Output of a DFT surrogate for known or invented materials.

Calculations on rhombohedral Bi2GeTe4(0001)/half-Heusler DyNiSb(110) with ML-r2SCAN+rVV10 with HSE06 band edges (remark: 4f levels left out) yield a valence band step from DyNiSb to Bi2GeTe4 of -0.59 eV.
Calculations on hexagonal InGaO3(11-20)/cubic InP(100) with ML-r2SCAN+rVV10 with HSE06 band edges yield a valence band step from InP to InGaO3 of -2.20 eV.
Calculations on Fm-3m ZrO2(111) on P3m1 CuScS2(11-20) with ML-r2SCAN+rVV10 with HSE06 band edges yield a valence band step from CuScS2 to ZrO2 of -2.90 eV.
With ML-r2SCAN+rVV10 with HSE06 band edges, we obtain for Fm-3m RbI(100) on P4/nmm ThOTe(001) a valence band step from ThOTe to RbI of -0.68 eV.
Calculations on trigonal MgO2H2(0001)/cubic BAs(110) with ML-r2SCAN+rVV10 with HSE06 band edges yield a valence band step from BAs to MgO2H2 of -0.47 eV.
With ML-r2SCAN+rVV10 with HSE06 band edges, we obtain for rhombohedral RbSmSe2(0001)/tetragonal SnO2(110) (remark: 4f levels left out) a valence band step from SnO2 to RbSmSe2 of 3.29 eV.
Calculations on Fm-3m PbS(100) on I-42m Zr3GeO8(001) with ML-r2SCAN+rVV10 with HSE06 band edges yield a valence band step from Zr3GeO8 to PbS of 3.62 eV.
Calculations on cubic AgBr(100)/SiO2(10-10) (P3121) with ML-r2SCAN+rVV10 with HSE06 band edges yield a valence band step from SiO2 to AgBr of 2.82 eV.
Calculations on cubic BeS(110)/trigonal BaMg2As2(0001) with ML-r2SCAN+rVV10 with HSE06 band edges yield a valence band step from BaMg2As2 to BeS of -2.06 eV.
With ML-r2SCAN+rVV10 with HSE06 band edges, we obtain for cubic CsCl(110)/SiO2(110) (I-42d) a valence band step from SiO2 to CsCl of 2.36 eV.
With ML-r2SCAN+rVV10 with HSE06 band edges, we obtain for hexagonal WSe2(0001)/sulvanite-type Cu3VSe4(110) a valence band step from Cu3VSe4 to WSe2 of -0.51 eV.
Calculations on sodalite-type Ca4Al6O13(100)/orthorhombic InGaN2(100) [wurtzite (11-20)] with ML-r2SCAN+rVV10 with HSE06 band edges yield a valence band step from InGaN2 to Ca4Al6O13 of -2.02 eV.
With ML-r2SCAN+rVV10 with HSE06 band edges, we obtain for rhombohedral Sb2Te3(0001)/orthorhombic SrN6(011) a valence band step from SrN6 to Sb2Te3 of 2.31 eV.
Calculations on Pnma NaMgF3(010) on Pnma Sb2S3(100) with ML-r2SCAN+rVV10 with HSE06 band edges yield a valence band step from Sb2S3 to NaMgF3 of -4.02 eV.
With ML-r2SCAN+rVV10 with HSE06 band edges, we obtain for F-43m ZnTe(100) on P21/c TaON(100) a valence band step from TaON to ZnTe of 2.59 eV.
With ML-r2SCAN+rVV10 with HSE06 band edges, we obtain for Fm-3m Rb2O(111) on Pa-3 PtP2(110) a valence band step from PtP2 to Rb2O of 0.44 eV.
Calculations on orthorhombic ZrGeTe4(010)/orthorhombic Ca2Sn(001) with ML-r2SCAN+rVV10 with HSE06 band edges yield a valence band step from Ca2Sn to ZrGeTe4 of -0.58 eV.
With ML-r2SCAN+rVV10 with HSE06 band edges, we obtain for I-42m Ag2BaGeS4(001) on Fd-3m La2Sn2O7(100) a valence band step from La2Sn2O7 to Ag2BaGeS4 of 2.13 eV.
With ML-r2SCAN+rVV10 with HSE06 band edges, we obtain for rhombohedral RbNdS2(10-14)/Sr2HfO4(001) (I4/mmm) (remark: 4f levels left out) a valence band step from Sr2HfO4 to RbNdS2 of 1.16 eV.
Calculations on wurtz-stannite AgCd2GaS4(100)/hexagonal InN(11-20) with ML-r2SCAN+rVV10 with HSE06 band edges yield a valence band step from InN to AgCd2GaS4 of 0.09 eV.
With ML-r2SCAN+rVV10 with HSE06 band edges, we obtain for cubic SrSe(100)/orthorhombic SrHfO3(010) a valence band step from SrHfO3 to SrSe of 2.42 eV.
Calculations on rhombohedral Ge4As2Te7(0001)/SiO2(101) (P41212) with ML-r2SCAN+rVV10 with HSE06 band edges yield a valence band step from SiO2 to Ge4As2Te7 of 4.34 eV.
With ML-r2SCAN+rVV10 with HSE06 band edges, we obtain for cubic CdSe(110)/orthorhombic InVO4(010) a valence band step from InVO4 to CdSe of 2.36 eV.
With ML-r2SCAN+rVV10 with HSE06 band edges, we obtain for tetragonal InGaP2(112) [zincblende (110)]/tetragonal BAsO4(100) a valence band step from BAsO4 to InGaP2 of 5.25 eV.